Rough figures, taken from calculations and perturbed at random.

Going by approximate r2SCAN+rVV10, the work of separation for Ir(111) deposited on MnP-type NiSi(111) (remark: this method failed its lab check) should be about 4.83 J/m².
Modelling a vertical ZrSeS/WS<sub>2</sub> heterostructure of monolayers with approximate r2SCAN+rVV10 with HSE06 band edges, one finds that the electron barrier from the lower sheet into the upper is about -0.7 eV.
Q: What is the approximate r2SCAN+rVV10 with HSE06 band edges hole barrier for a cubic Ir(110)/hexagonal AlN(11-20) Schottky contact (remark: this method failed a lab check: a barrier's change between two metals on one substrate)? A: about 2.56 eV.
The approximate HSE value of the binding energy (positive if they attract) (between neutral defects) for N on O's site next to Sn on Ga's site in InGaZnO4 (P2/m, an ordered alloy) is 1.5 eV.
With exchange and correlation described by approximate r²SCAN, the segregation energy (from the interior of Si0.75Ge0.25) for Ga incorporated on Ge or Si sites at the boundary between the Si<sub>0.75</sub>Ge<sub>0.25</sub> layer and the underlying Si(001) (1.69×10¹⁴/cm²) (remark: the alloy is an ordered stand-in) is 0.1 eV.
Within the approximate r²SCAN approximation, the segregation energy (from the interior of Si) for Tl in place of Ge or Si at the interface of Ge on Si(110) (1.59×10¹⁴ per cm²) takes the value -0.4 eV.
For a system consisting of tetragonal AgGaSe<sub>2</sub>(101)/β-SiB<sub>3</sub>(100), the approximate r2SCAN+rVV10 work of separation is 2.58 J/m².
For reference, the approximate r2SCAN with hybrid band edges electron barrier for the interface between a-Y<sub>2</sub>O<sub>3</sub> and InAs (remark: a learned potential made the glass; this method failed its lab check) is about 3.0 eV.
[approximate HSE] The binding energy (positive if they attract) (O_i(-2) + O_i(0) → O_i–O_i(-2)) for a defect pair of interstitial O and interstitial O in bixbyite In<sub>2</sub>O<sub>3</sub> (Ia-3, no. 206) is about 0.25 eV.
[approximate HSE] The binding energy (positive if they attract) (Fermi level at the conduction band's bottom) for a defect pair of a substitutional F impurity at the O site and a substitutional Zn impurity at the Al site in α-Al<sub>2</sub>O<sub>3</sub> (R-3c, no. 167) is about 0.9 eV.
In approximate HSE, the energy relative to the main interface site (in place of Ge, in the interior of Ge) associated with Sb in place of Ge or Si at the interface of Ge on Si(111) (1.95×10¹⁴ per cm²) is about 0.24 eV.
What does approximate HSE06 + spin-orbit coupling give for the hole barrier from the first layer into the second of AlN/Al0.375Ga0.625N on AlN(0001) (remark: this method failed a lab check: barrier for holes)? -0.41 eV.
When GaGeTe on GeSe (remark: this method failed a lab check: barrier for holes) is treated with approximate r2SCAN+rVV10 with HSE06 band edges, the hole barrier from the lower sheet into the upper is about 0.63 eV.
For the migration barrier (in all three dimensions) of Mg migration by the vacancy mechanism in GaSb (F-43m, zinc-blende, on Ga's site, paired with a vacancy of Ga, charge -4) (remark: The guest and the vacancy have formal charges of one sign, so they may repel, and be kept together only by the definition; In r2SCAN a form with the empty site further from the guest, or the host further rearranged, lies up to 0.1 eV below the lowest compact form; The r2SCAN search in 128 sites also met a path whose top is at only about 1.6 eV), approximate HSE yields about 2.43 eV.
In approximate HSE, the binding energy (positive if they attract) (Sn_Hf(-2) + Sn_Hf(0) → Sn_Hf–Sn_Hf(-2)) associated with Sn on Hf's site next to Sn on Hf's site in monoclinic HfO2 (P21/c) is -0.08 eV.
Approximate r²SCAN puts the segregation energy at the deepest site for Ti-doped W at 800 K at 0.33 eV.
Approximate HSE metastable transition level below conduction band (-1/-2) for a defect pair of a substitutional F impurity at the O site and a substitutional Mg impurity at the Hf site in HfO<sub>2</sub> (Pca2<sub>1</sub>, no. 29): about 0.1 eV.
